Within ML-r2SCAN+rVV10, amorphous (ZnO)<sub>0.901</sub>(In<sub>2</sub>O<sub>3</sub>)<sub>0.099</sub> (remark: a learned potential made the glass) is found to have a density (d) of 5.86 g/cm3.
YSc<sub>2</sub>AlS<sub>6</sub> in R3 was studied in ML-r²SCAN (remark: without LO-TO splitting), where its ω<sub>max</sub>(Γ) equals 370 cm^-1.
B<sub>i</sub> migration in B<sub>2</sub>Te<sub>2</sub>S in R-3m (ion charge: 3, path: the easiest) was studied in ML-r2SCAN+rVV10 on a learned potential's paths, where its diffusion barrier equals 0.79 eV.
The (111) facet of CaTe<sub>2</sub> in Pnnm was studied in ML-r2SCAN+rVV10, where its surface energy equals 0.46 J/m^2.
Ni3Ge on AlGaAs2(110) was studied in ML-r²SCAN, where its interfacial energy per unit area (γ<sub>int</sub>) equals 1.07 J/m^2.
Within ML-r²SCAN, NaBi<sub>2</sub>RhO<sub>6</sub> in R3 is found to have an average electron effective mass of 1.33 m₀.
Within ML-r²SCAN, Sr<sub>5</sub>Al<sub>2</sub>Ga<sub>2</sub>Sn<sub>5</sub>Sb<sub>2</sub> in P2 is found to have an E<sub>f</sub> of -0.62 eV/atom.
Within ML-r²SCAN, Zr11Nb22Au6C27 in R3 is found to have a bulk modulus B of 227 GPa.